Neural-network predictions for real and hypothetical materials (not calculations).

Calculations on Ni5P6MoO24 (R3, rhombohedral) with ML-r2SCAN+U yield an estimated band gap volume deformation potential of -0.4 eV.
With ML-r²SCAN, we obtain for BiGaRh2O6 (P-1, triclinic) an estimated band gap volume deformation potential of -1.7 eV.
Calculations on Rb3Na3V2Sb2S14 (P4/nmm, tetragonal) with ML-r2SCAN+rVV10 yield an estimated band gap volume deformation potential of 1.0 eV.
Calculations on CaGeWO6 (P-31c) with ML-r²SCAN yield an estimated band gap volume deformation potential of -0.7 eV.